Estimates from a network trained on simulations for materials that may not exist.

Task: estimate the ML-r2SCAN+rVV10 result for triclinic BaN₂H₆Se₂(10-1) (P-1).
Answer: ionization potential (IP) 4.54 eV

Task: estimate the ML-DFT (r2SCAN) result for the (20-1) facet of monoclinic Cs₂MoO₄ (dicesium molybdate) (C2/m).
Answer: ionization potential (IP) 5.41 eV

Q: What does ML-r2SCAN+rVV10 give for orthorhombic Zr₂OTeF₄(112) (Cmcm)?
A: The ionization potential (IP) is 5.66 eV.

Q: What does ML-DFT (r2SCAN) give for the (110) surface of Li2Mn3O7 (P-1)?
A: The ionization potential (IP) is 5.99 eV.

Task: estimate the ML-r2SCAN+rVV10 result for monoclinic VTaO₅(001) (P2₁/m).
Answer: ionization potential (IP) 8.97 eV

Task: estimate the ML-r2SCAN+rVV10 result for monoclinic Ta₂HgO₆(201) (C2/m).
Answer: ionization potential (IP) 7.64 eV

Q: What does ML-r2SCAN+rVV10 give for the (101) facet of tetragonal PdS (palladium(II) sulfide) (P4₂/mmc)?
A: The ionization potential (IP) is 5.71 eV.

Q: What does ML-DFT (r2SCAN) give for hexagonal ZnKSeF(21-30) (P6₃mc)?
A: The ionization potential (IP) is 4.81 eV.

Q: What does ML-DFT (r2SCAN) give for orthorhombic Pr₄LiNa₃Cl₁₆(001) (Pmmm) (remark: 4f levels left out)?
A: The ionization potential (IP) is 7.59 eV.

Task: estimate the ML-r2SCAN+rVV10 result for the (0001) surface of KBeAs (P63/mmc).
Answer: ionization potential (IP) 1.26 eV

Task: estimate the ML-DFT (r2SCAN) result for rhombohedral SnMgSe₂(01-18) (R-3m).
Answer: ionization potential (IP) 4.37 eV

Q: What does ML-DFT (r2SCAN) give for monoclinic Cd₂Br₃F(20-1) (C2/m)?
A: The ionization potential (IP) is 7.39 eV.

Task: estimate the ML-r2SCAN+rVV10 result for trigonal AcCaRbCl₆(10-11) (P-31c).
Answer: ionization potential (IP) 7.36 eV

Task: estimate the ML-DFT (r2SCAN) result for triclinic Sr₄Ge₃Mo₂Pt₃O₂₁(011) (P-1).
Answer: ionization potential (IP) 5.38 eV

Q: What does ML-DFT (r2SCAN) give for the (100) facet of monoclinic K₂SnS₃ (potassium trithiostannate) (P2₁/c)?
A: The ionization potential (IP) is 4.90 eV.

Q: What does ML-DFT (r2SCAN) give for orthorhombic TiC₂S₆(110) (Fdd2)?
A: The ionization potential (IP) is 6.12 eV.